Approximate values: calculated results with some random noise added.

What does approximate HSE06 give for the migration barrier for 3D percolation of Si migration by the interstitial mechanism in SrTiO3 (I4/mcm, tetragonal, charge +4)? about 1.5 eV.
Turning to the aluminum–aluminum complex ($\mathrm{Al_{Si}}$–$\mathrm{Al_{Si}}$) in low quartz (silicon dioxide), the approximate PBE0 association energy (> 0 is attractive) for ($\mathrm{Al_{Si}}$-$\mathrm{Al_{Si}}$)[2-] formed from $\mathrm{Al_{Si}}$[-] + $\mathrm{Al_{Si}}$[-] amounts to about -1.11 eV.
The entry for Sn migration by the interstitial mechanism in YOF (R-3m, rhombohedral, charge +4) (remark: The r2SCAN search in the smaller supercell gave a path whose top lies 0.7 eV above this path's highest saddle in that same cell; In r2SCAN a form with the displaced host atom further from the guest, or the host further rearranged, lies up to 0.1 eV below the lowest compact form; In r2SCAN the search met a form with two or more host atoms on other elements' sites, 3.7 eV under the path's top; The r2SCAN search in 96 sites also met a path whose top is at only about 2.3 eV; The lowest form's or the saddle's largest moves, in the smaller cell and then in HSE06, add up to over 0.8 Å, so HSE06's value is less sure) records the approximate HSE06 energy barrier for migration within the (0 0 1) plane as 2.51 eV.
For the titanium–scandium complex ($\mathrm{Ti_{Si}}$–$\mathrm{Sc_{Si}}$) in 4H-silicon carbide, the association energy (> 0 is attractive) for neutral pair from neutral constituents expected from approximate HSE06 is 0.02 eV.
This section concerns the titanium–lithium complex ($\mathrm{Ti_{Al}}$–$\mathrm{Li_{Al}}$) in 2H-aluminum nitride, whose (0/+) defect level above the top of the valence band in approximate PBE0 is 0.99 eV.
The approximate r2SCAN result for the ΔG$_{seg}$ (bulk → GB) of Si-doped Al at 650 K is -0.41 eV.
Going by approximate HSE06 (Ansatz, on a learned potential's structure, coarse mesh), the average segregation energy per defect for the Mo Σ27(552) GB with S segregated to interstitial position 1 should be -3.3 eV.
Going by approximate r2SCAN, the ΔG$_{seg}$ (bulk → GB) for Cd solute in hcp Co at 400 K should be about -0.3 eV.
Our approximate HSE06 estimate of the E$_{seg}$ (relative to bulk In$_{0.5}$Ga$_{0.5}$As) for an interstitial chlorine atom at the interface of In$_{0.5}$Al$_{0.5}$As grown on (001)-oriented In$_{0.5}$Ga$_{0.5}$As (areal density 1.44 × 10¹⁴ cm⁻²) is -0.23 eV.
[approximate r²SCAN (VASP, relaxed)] The ΔΦ$_{Bn}$ for substitutional Ga on Si site 1 (2 Ti and 4 Si neighbors) in the film of the amorphous Ti$_{0.50}$Si$_{0.50}$/Si contact (sample 6) is about 0.11 eV.
